Estimates, from a fitted model

compound | ML-estimated fundamental band gap [eV]
Ba2Ga2O5, 4.46
CsNdS3Zn, 3.23
BiS6SnSrTl, 1.45
HoFe0.7Cr0.3O3, 1.92
Ca2FeWO6, 1.37
AgGaSe5Y2 (Pnma, no. 62), 1.83
Cs6I4O, 3.17
MnO4Sc2, 4.08
Li0.87In0.8Hf0.13Se2 (I4/mcm, no. 140), 2.18
H8S0.92P0.08N2O4, 5.97
KO9PW2, 3.50
Tl2RuBr6, 1.37
C2/c K2Pb2S5, 1.69
In0.35Ga0.65As0.6P0.4, 1.51
Bi2CoO6, 0.97
Ag2C2Cl4CoSe2, 2.54
GdLiS2 (R-3m, no. 166), 3.39
AsF11Rb3Ta2, 3.14
NaAl3As2Se2, 2.38
Si0.9Ag8Ge0.1S6, 1.56
NOV, 1.30
BrO2SbSn, 2.41
NiS2Sb (R-3m, no. 166), 0.79
Ga2Li2Se6Sn, 2.27
BiGaNd4S9, 2.03
Ca3Si0.54Ge0.46O, 0.81
Ag2Ga2Na2S2Te3, 1.72
Cl3La5P2Se9, 2.25
O12SY6, 5.49
Fe3La2O12Y3, 2.28
Er2F13K2NaSe, 5.89
SrZnS0.92Se0.08O, 3.28